Neural-network predictions

orthorhombic NH4B5O6(OH)4·2H2O (Aea2) by ML-r2SCAN+rVV10 -> electron band mass 0.62 m_e
rhombohedral scandium hafnium copper nitride (Sc4Hf3CuN8) (R-3m) by ML-DFT (r2SCAN) -> formation energy per atom -1.84 eV/atom